Approximate values: calculated results with some random noise added.

Density functional theory with approximate r²SCAN puts the transfer energy from bulk Si to bulk Ge for substitutional Al on Ge or Si sites at the Ge/Si(110) interface (1.59×10¹⁴ cm⁻²) at about -0.63 eV.
Within the approximate dielectric-dependent hybrid + spin-orbit coupling approximation, the valence band step from the second layer to the first layer for the β-Al0.25In0.25Ga1.5O3/β-Al0.75Ga1.25O3 heterojunction on a (010) β-Ga2O3 substrate (remark: this method failed a lab check: barrier for holes) takes the value 0.15 eV.
Modelling the Ca–Ca complex (CaHf–CaHf) in monoclinic HfO2 (remark: the host may rearrange around Ca_Hf–Ca_Hf(-2)) with approximate HSE06, one finds that the metastable (-2/-3) level's depth below the conduction band minimum is 2.78 eV.
Evaluating the conduction band step from the first layer to the second layer for the InAs/AlAs0.5Sb0.5 heterojunction on a (001) GaSb substrate with approximate HSE06 + spin-orbit coupling gives 1.24 eV.
With approximate r²SCAN, the segregation energy E_seg from the Si0.5Ge0.5 interior for substitutional C on Ge or Si sites at the Si0.5Ge0.5/Si(001) interface (0.84×10¹⁴ cm⁻²) (remark: the alloy is an ordered stand-in) is -0.22 eV.
Note on the Al–Sc complex (AlHf–ScHf) in monoclinic HfO2 (P21/c, no. 14) (remark: the host may rearrange around Al_Hf–Sc_Hf(0); the host may rearrange around Al_Hf(+1); the host may rearrange around Sc_Hf(+1)): pair binding energy for Fermi level at the host's own trapped hole's level (positive = bound) with approximate HSE06 is 1.4 eV.
This section concerns I-4 Ni3P(110) on P4/nmm LaOCl(001) (remark: this method failed a lab check: work of separation), whose work of separation (WoS) in approximate r2SCAN+rVV10 is about 0.66 J/m².
Within approximate r²SCAN, the barrier to long-range migration in three dimensions for Al migration by the vacancy mechanism in MgO (Fm-3m, rock-salt, on Mg's site, paired with a vacancy of Mg, charge -1) comes to about 2.1 eV.
Using approximate r2SCAN+rVV10 with HSE06 band edges, we find that the valence band step from the top layer to the bottom layer for a SnO/CH van der Waals heterostructure (remark: this method failed a lab check: barrier for holes) is about 0.03 eV.
For C2221 BaNb2O6(010) on Fm-3m BaF2(110), the conduction band step from the substrate to the film expected from approximate r2SCAN+rVV10 with HSE06 band edges is -2.4 eV.
According to approximate r²SCAN, the (+2/0) level relative to the valence band maximum for the N–Zr complex (NO–ZrIn) in bixbyite In2O3 (Ia-3, no. 206) equals 0.78 eV.
With exchange and correlation described by approximate HSE06, the highest transition state energy for dopant hopping for diffusion of the W_{Hf}-V_{Hf} complex in monoclinic HfO2 (q=-2) (remark: The r2SCAN search in the smaller supercell gave a path whose top lies 0.2 eV above this path's highest saddle in that same cell) is about 3.53 eV.
